compound; space group; method; predicted band-gap energy [eV]
BaSrTiF6; Pc; ML-HSE06; 2.74
Ca3GeO5; I4cm; ML-HSE06; 4.43
MgSi10N10; R3m; ML-HSE06; 1.93
LiSeH; P4/nmm; ML-HSE06; 3.74
Ag2(PF6)F2; P-3m1; ML-HSE06; 0.00
LiMnCl5; C2/c; ML-HSE06; 1.04
ordered Cs2Li2AgScTe2.5S1.5; P2; ML-DD-RSH-CAM with spin-orbit coupling; 2.84
C15H10BrClO; P-1; ML-DD-r2SCANH with spin-orbit coupling; 4.64
Sr8CaMg3Sb4O24; R3m; ML-HSE06; 0.05
Na2Mn3(HPO3)4; R-3m; ML-HSE06; 5.56
Y5Bi32SBr35; P42nm; ML-HSE06+D3; 1.01
C15H26O3S; P1; ML-HSE06; 5.77
ordered AlSeBr0.5Cl0.5; P-1; ML-HSE06; 4.08
C30H24CdN4O8; P-1; ML-HSE06; 3.57
SrMg5P4; P-3m1; ML-DD-r2SCANH with spin-orbit coupling; 2.16
C30H36Br2O2; P-1; ML-HSE06; 3.81
SrV2SiO8; P-3; ML-GW (G0W0@r2SCAN); 5.72
Lu3NbO7; C2221; ML-HSE06; 4.27
LiHgTiVO6; Pc; ML-HSE06; 3.41
LaSr3O6; P-1; ML-HSE06; 3.04
Sr3Al2P4; C2/c; ML-GW (G0W0@r2SCAN); 2.41
ordered Sc0.75Ga0.25N; R-3m; ML-HSE06; 1.61
RhSnAsO6; P-31c; ML-HSE06; 2.36
BaMgIn3; I4mm; ML-HSE06; 0.00